{"formula": "rhombohedral La₈P₃As₅", "sg": "R3̄m, no. 166", "xc": "ML-r2SCAN+rVV10", "permittivity at 633 nm (ε2)": 7.9}
{"formula": "hexagonal SnSb₂PdPt₂", "sg": "P6̄m2, no. 187", "xc": "ML-r2SCAN", "permittivity at 633 nm (ε2)": 20.1}
{"formula": "tetragonal ThHf₂Mg₉", "sg": "P4/mmm, no. 123", "xc": "ML-r2SCAN", "permittivity at 633 nm (ε2)": 21.1}
{"formula": "Ba2Zn9Ga8Ag12", "sg": "P-4m2", "xc": "ML-r2SCAN", "permittivity at 633 nm (ε2)": 20.7}
{"formula": "Y2AgPt16", "sg": "R3m", "xc": "ML-r2SCAN", "permittivity at 633 nm (ε2)": 22.0}
{"formula": "orthorhombic Se₈Rh₂Cr", "sg": "Imm2, no. 44", "xc": "ML-r2SCAN", "permittivity at 633 nm (ε2)": 14.9}
{"formula": "orthorhombic Sc₃RhZn₂", "sg": "Cmmm, no. 65", "xc": "ML-r2SCAN", "permittivity at 633 nm (ε2)": 13.4}
{"formula": "Ca6Ga2N", "sg": "Fmm2", "xc": "ML-r2SCAN", "permittivity at 633 nm (ε2)": 11.2}
{"formula": "orthorhombic MgFe₃IrPd₁₂Rh₆", "sg": "Cmcm, no. 63", "xc": "ML-r2SCAN", "permittivity at 633 nm (ε2)": 28.6}
{"formula": "tetragonal SrAl₂RhGa", "sg": "P4/mmm, no. 123", "xc": "ML-r2SCAN", "permittivity at 633 nm (ε2)": 17.7}
{"formula": "hexagonal PuIr₃B₂", "sg": "P6/mmm, no. 191", "xc": "ML-r2SCAN", "permittivity at 633 nm (ε2)": 21.8}
{"formula": "monoclinic RhZrGa₄", "sg": "P2₁/m, no. 11", "xc": "ML-r2SCAN", "permittivity at 633 nm (ε2)": 24.9}
{"formula": "orthorhombic Ba₂Ca₇Mg₂RhN₃", "sg": "Pmmm, no. 47", "xc": "ML-r2SCAN", "permittivity at 633 nm (ε2)": 7.7}
{"formula": "tetragonal Rh₄Pd₁₅In", "sg": "P4/mmm, no. 123", "xc": "ML-r2SCAN", "permittivity at 633 nm (ε2)": 22.1}
{"formula": "monoclinic Zr₂Ni", "sg": "C2/m, no. 12", "xc": "ML-r2SCAN", "permittivity at 633 nm (ε2)": 24.0}
{"formula": "trigonal Ti₃CAu", "sg": "P3m1, no. 156", "xc": "ML-r2SCAN", "permittivity at 633 nm (ε2)": 18.2}
{"formula": "tetragonal KPb₄Se₅", "sg": "I4/m, no. 87", "xc": "ML-r2SCAN", "permittivity at 633 nm (ε2)": 8.5}
{"formula": "orthorhombic Cr₅Co₆Ru", "sg": "Cmmm, no. 65", "xc": "ML-r2SCAN", "permittivity at 633 nm (ε2)": 32.1}
{"formula": "tetragonal Y₂RhSn₈", "sg": "P4/mmm, no. 123", "xc": "ML-r2SCAN", "permittivity at 633 nm (ε2)": 28.7}
{"formula": "orthorhombic YbRhC₂", "sg": "Amm2, no. 38", "xc": "ML-r2SCAN", "permittivity at 633 nm (ε2)": 12.7}
{"formula": "CaYPt2Al4", "sg": "Amm2", "xc": "ML-r2SCAN", "permittivity at 633 nm (ε2)": 17.3}
{"formula": "Li3B2C6", "sg": "Fmm2", "xc": "ML-r2SCAN", "permittivity at 633 nm (ε2)": 1.5}
{"formula": "tetragonal ScSnCu₄In₂", "sg": "P4/mmm, no. 123", "xc": "ML-r2SCAN", "permittivity at 633 nm (ε2)": 27.4}
{"formula": "tetragonal In₅Ru", "sg": "P4/mmm, no. 123", "xc": "ML-r2SCAN", "permittivity at 633 nm (ε2)": 25.5}